ML estimates for materials that may not exist (not calculations).

Ga2GePo (space group I-42d); ML-r2SCAN; reflectance (550 nm) 44.0 %